Task: estimate the ML-r2SCAN + SOC result for C11H21O2P in P-1.
Answer: spin-splitting coefficient αVB 0.0000 eV Å

Task: estimate the ML-r2SCAN + SOC result for RbHgYCl5 in P63/mmc.
Answer: spin-splitting coefficient αVB 0.0000 eV Å

Task: estimate the ML-r2SCAN + SOC result for PbGe2Cl6 in C2/m.
Answer: spin-splitting coefficient αVB 0.0000 eV Å

Q: What does ML-r2SCAN + SOC give for KInCr2O8 in R-3?
A: The spin-splitting coefficient αVB is 0.0000 eV Å.

Q: What does ML-r2SCAN + SOC give for Ge4H8F4Se2 in P-1?
A: The spin-splitting coefficient αVB is 0.0000 eV Å.

Task: estimate the ML-r2SCAN + SOC result for C12H12Br3N2Sb in P-1.
Answer: spin-splitting coefficient αVB 0.0000 eV Å

Q: What does ML-r2SCAN + SOC give for CaMgZn2H8 in P-3?
A: The spin-splitting coefficient αVB is 0.0000 eV Å.

Task: estimate the ML-r2SCAN + SOC result for Cd2S3O8 in C2/c.
Answer: spin-splitting coefficient αVB 0.0000 eV Å

Task: estimate the ML-r2SCAN + SOC result for Cs6H5F in C2/m.
Answer: spin-splitting coefficient αVB 0.0000 eV Å

Task: estimate the ML-r2SCAN + SOC result for Rb2HfI4Cl2 in I4/mmm.
Answer: spin-splitting coefficient αVB 0.0000 eV Å

Task: estimate the ML-r2SCAN + SOC result for Cs4BrIF2 in Imma.
Answer: spin-splitting coefficient αVB 0.0000 eV Å

Q: What does ML-r2SCAN + SOC give for Mg4Te3S in P2/c?
A: The spin-splitting coefficient αVB is 0.0000 eV Å.

Task: estimate the ML-r2SCAN + SOC result for K2Cd2AuI6Br3 in P2.
Answer: spin-splitting coefficient αVB 0.2027 eV Å

Q: What does ML-r2SCAN + SOC give for AgGeBr3 in P21/m?
A: The spin-splitting coefficient αVB is 0.0000 eV Å.

Q: What does ML-r2SCAN + SOC give for RbAl(SO4)2 in R-3?
A: The spin-splitting coefficient αVB is 0.0000 eV Å.

Task: estimate the ML-r2SCAN + SOC result for LaMo2O7F in P2/c.
Answer: spin-splitting coefficient αVB 0.0000 eV Å

Q: What does ML-r2SCAN + SOC give for Na3La3Ta8Zn4Cu6O33 in Ima2?
A: The spin-splitting coefficient αVB is 0.0727 eV Å.

Q: What does ML-r2SCAN + SOC give for Li3Mg2ZnN3 in P4/nmm?
A: The spin-splitting coefficient αVB is 0.0000 eV Å.

Task: estimate the ML-r2SCAN + SOC result for Ca2LiGaO4 in P2/m.
Answer: spin-splitting coefficient αVB 0.0000 eV Å

Q: What does ML-r2SCAN + SOC give for KMg3F7 in P3m1?
A: The spin-splitting coefficient αVB is 0.0711 eV Å.

Q: What does ML-r2SCAN + SOC give for Ca2InYTe5 in Cmc21?
A: The spin-splitting coefficient αVB is 0.1790 eV Å.

Q: What does ML-r2SCAN + SOC give for Ra2SnO2Se2 in P21/m?
A: The spin-splitting coefficient αVB is 0.0000 eV Å.

Task: estimate the ML-r2SCAN + SOC result for Ra2CeAg2S5 in C2/m.
Answer: spin-splitting coefficient αVB 0.0000 eV Å

Task: estimate the ML-r2SCAN + SOC result for Sr8Bi4H2O in I4/mmm.
Answer: spin-splitting coefficient αVB 0.0000 eV Å